Predictions of a model fitted to DFT for real and hypothetical materials (not first-principles results).

When TiGe6Zn in Pmm2 is calculated with ML-r2SCAN+rVV10, the bulk modulus is 83 GPa. We ran ML-r2SCAN+rVV10 on KRb2Tl3Cd3Se9 in Pc and found that its bulk modulus is 26 GPa. When Zn5Cu4Pd in P4/mmm is calculated with ML-r2SCAN, the bulk modulus is 140 GPa. When La6As2P3Se in P-1 is calculated with ML-r2SCAN, the bulk modulus is 72 GPa. When LaNaGe2Se3S3 in C2/c is calculated with ML-r2SCAN+rVV10, the bulk modulus is 31 GPa. We ran ML-r2SCAN on IrRuHf2 in Cmcm and found that its bulk modulus is 209 GPa. We ran ML-r2SCAN+rVV10 on PdBa2K in P3m1 and found that its bulk modulus is 9 GPa. When WCuS4 in P21/c is calculated with ML-r2SCAN, the bulk modulus is 36 GPa. When IrCuZn3Be2Th6 in P6/mmm is calculated with ML-r2SCAN, the bulk modulus is 81 GPa. When sodium orthotantalate in P2/c is calculated with ML-r2SCAN+rVV10, the bulk modulus is 86 GPa. When Tl2Lu2HoICl14 in R-3 is calculated with ML-r2SCAN+rVV10, the bulk modulus is 14 GPa. When Mg31AuC48 in Cm is calculated with ML-r2SCAN, the bulk modulus is 116 GPa. We ran ML-r2SCAN on Hf2Mn2YLi3N6 in Cc and found that its bulk modulus is 137 GPa. When MoUSrO6 in Cmmm is calculated with ML-r2SCAN, the bulk modulus is 150 GPa. When AlZnZr in P63/mmc is calculated with ML-r2SCAN, the bulk modulus is 115 GPa. When Nb4La5S in I4/mmm is calculated with ML-r2SCAN+rVV10, the bulk modulus is 56 GPa. We ran ML-r2SCAN on Au2Mg4Y in P42/mnm and found that its bulk modulus is 67 GPa. We ran ML-r2SCAN+rVV10 on sodium magnesium hydride in Pca21 and found that its bulk modulus is 36 GPa. We ran ML-r2SCAN on CoMgO2 in P3121 and found that its bulk modulus is 136 GPa. When GaBa3O4I in I4/mcm is calculated with ML-r2SCAN+rVV10, the bulk modulus is 63 GPa. When W3RuTi4 in P4/mmm is calculated with ML-r2SCAN, the bulk modulus is 209 GPa. We ran ML-r2SCAN+rVV10 on Be6Al2GaAg3Te12 in P-1 and found that its bulk modulus is 52 GPa. When In3Ge2Te9Pt6 in P63 is calculated with ML-r2SCAN, the bulk modulus is 75 GPa. When Al15Ta5Tb7Ge16 in P-3m1 is calculated with ML-r2SCAN, the bulk modulus is 104 GPa.